Machine-learning estimates, not calculations

Compound, Symmetry, Case, Theory, Result
Sc2O3, Ia-3, "Pt_i carrying total charge +2, bixbyite", ML-estimated r2SCAN, migration energy 1.79 eV
TiO2, P42/mnm, "interstitial Mo diffusion, rutile, charge +4", surrogate r2SCAN, hopping barrier for long-range diffusion 1.57 eV
MgO, -, "Mn_i in the +3 charge state, rock-salt", surrogate HSE06, migration barrier 0.95 eV
YOF, R-3m, "interstitial Sb in the +5 charge state, rhombohedral", ML-estimated r2SCAN, migration energy 2.9 eV
ZnSe, F-43m, "vacancy-mediated C diffusion, zinc-blende, on Zn's site, paired with a vacancy of Zn, charge -2", ML-r2SCAN, migration energy 1.98 eV
Si, -, "Se on Si moving with a neighbouring V_Si, q = -1, diamond-cubic", surrogate r2SCAN, migration energy 1.63 eV
InGaZnO4, -, "interstitially diffusing Ta carrying total charge +2, ordered crystalline", estimated r2SCAN, rate-limiting migration barrier 1.05 eV
AlN, P63mc, "C migration by the interstitial mechanism, wurtzite, charge 0", ML-estimated r2SCAN, hopping barrier for long-range diffusion 1.79 eV
Ge, -, "Y interstitial [+3], diamond-cubic", ML-HSE06, migration barrier 1.37 eV
Al2O3, -, "Mo(i) carrying total charge +3, θ-phase", surrogate HSE06, long-range migration barrier 1.73 eV
La2O3, -, "Si_int(+2), hexagonal", ML-r2SCAN, hopping barrier for long-range diffusion 1.44 eV
4H-SiC, -, "interstitial Mn, q = +1", estimated r2SCAN, migration barrier 3.27 eV
GeO2, P3121, "carbon migration by the interstitial mechanism, α-quartz, charge 0", ML-predicted r2SCAN, kinetic barrier to long-range diffusion 2.12 eV
HfO2, -, "interstitial Cr atoms, q = +1, polar orthorhombic", surrogate r2SCAN, long-range migration barrier 2.57 eV
tetragonal ZrO2, -, interstitial Ni atom carrying total charge 0, estimated HSE06, hopping barrier for long-range diffusion 1.19 eV
In2O3, -, "diffusing Mn interstitials, q = +1, bixbyite", ML-predicted r2SCAN, hopping barrier for long-range diffusion 0.69 eV
zinc-blende GaAs, -, Br(As) diffusing via V(As) in charge state +3, estimated r2SCAN, rate-limiting migration barrier 2.49 eV
CdTe, F-43m, "Pd migration by the interstitial mechanism, zinc-blende, charge +1", ML-r2SCAN, activation energy for migration 0.31 eV
zinc-blende ZnTe, -, F_Te–V_Te pair [-1], ML-predicted r2SCAN, kinetic barrier to long-range diffusion 2.04 eV
BeO, P63mc, "Cu migration by the interstitial mechanism, wurtzite, charge +2", surrogate r2SCAN, energy barrier for diffusion (excluding formation) 0.84 eV
BAs, F-43m, "Hf migration by the interstitial mechanism, zinc-blende, charge +4", ML-r2SCAN, activation energy for migration 2.83 eV
InP, -, "diffusion of interstitial vanadium, net charge +4", ML-predicted DFT-r2SCAN, migration barrier 1.9 eV
Y3Al5O12, Ia-3d, "I(i) [+3], garnet", ML-estimated r2SCAN, diffusion barrier 1.44 eV
rhombohedral LiTaO3, -, S_i carrying total charge -2, ML-r2SCAN, kinetic barrier to long-range diffusion 1.21 eV